Surrogate-model predictions for known or invented materials (not first-principles results)

ML-DFT-r2SCAN run on amorphous As64Ti36 oxynitride with 30% N (remark: a learned potential made the glass) finished: energy of formation = -1.7 eV/atom
ML-DFT-r2SCAN run on a-La0.63Si0.25Al0.12O0.864N0.507 (remark: a learned potential made the glass) finished: energy of formation = -2.6 eV/atom
ML-DFT-r2SCAN run on amorphous 56.2MgO-39.6SiO2-4.2Ta2O5 (mol%) (remark: a learned potential made the glass) finished: energy of formation = -2.9 eV/atom
ML-DFT-r2SCAN run on amorphous 28.6Al2O3-47.6SiO2-16.3TiO2-7.5Y2O3 (mol%) (remark: a learned potential made the glass) finished: energy of formation = -3.1 eV/atom
ML-r2SCAN+D3 run on a-Sb13Ga17S70 (remark: a learned potential made the glass) finished: energy of formation = -0.3 eV/atom
ML-r2SCAN+D3 run on amorphous Ge31Ga17Se52 (remark: a learned potential made the glass) finished: energy of formation = -0.3 eV/atom
ML-DFT-r2SCAN run on a-Si0.51Sr0.37Ta0.12O1.358N0.221 (remark: a learned potential made the glass) finished: energy of formation = -2.8 eV/atom
ML-DFT-r2SCAN run on amorphous 70.1SiO2-29.9Y2O3 (mol%) (remark: a learned potential made the glass) finished: energy of formation = -3.3 eV/atom
ML-DFT-r2SCAN run on amorphous 67.5GeO2-21.9Ga2O3-10.6Y2O3 (mol%) (remark: a learned potential made the glass) finished: energy of formation = -2.4 eV/atom
ML-DFT-r2SCAN run on amorphous La44V44Si12 oxide (remark: a learned potential made the glass) finished: energy of formation = -3.1 eV/atom
ML-DFT-r2SCAN run on amorphous Si68Y32 oxide (remark: a learned potential made the glass) finished: energy of formation = -3.2 eV/atom
ML-r2SCAN+D3 run on a-As46Si14Sb6Te15Se19 (remark: a learned potential made the glass) finished: energy of formation = 0.0 eV/atom
ML-DFT-r2SCAN run on amorphous 36.1La2O3-27.9Y2O3-36.1SiO2 (mol%) (remark: a learned potential made the glass) finished: energy of formation = -3.5 eV/atom
ML-DFT-r2SCAN run on amorphous Si78La22 oxide (remark: a learned potential made the glass) finished: energy of formation = -3.1 eV/atom
ML-r2SCAN+D3 run on As15Si5Ga80 amorphous alloy (remark: a learned potential made the glass) finished: energy of formation = -0.5 eV/atom
ML-DFT-r2SCAN run on a-Al0.58Si0.42O0.946N0.509 (remark: a learned potential made the glass) finished: energy of formation = -2.3 eV/atom
ML-DFT-r2SCAN run on amorphous Si63Al27Sc10 oxide (remark: a learned potential made the glass) finished: energy of formation = -3.0 eV/atom
ML-DFT-r2SCAN run on amorphous Y47Si42Ti11 oxynitride with 14% N (remark: a learned potential made the glass) finished: energy of formation = -3.1 eV/atom
ML-DFT-r2SCAN run on amorphous Sc55Si45 oxide (remark: a learned potential made the glass) finished: energy of formation = -3.3 eV/atom
ML-r2SCAN+D3 run on amorphous Sb35Ga21S36Se8 (remark: a learned potential made the glass) finished: energy of formation = -0.3 eV/atom
ML-r2SCAN+D3 run on a-Ge40As11Se49 (remark: a learned potential made the glass) finished: energy of formation = -0.1 eV/atom
ML-DFT-r2SCAN run on amorphous 69SiO2-31MgO (mol%) (remark: a learned potential made the glass) finished: energy of formation = -2.9 eV/atom
ML-DFT-r2SCAN run on amorphous Al52Si40Y8 oxide (remark: a learned potential made the glass) finished: energy of formation = -3.1 eV/atom
ML-DFT-r2SCAN run on amorphous Ge53Sr40Sc7 oxide (remark: a learned potential made the glass) finished: energy of formation = -2.6 eV/atom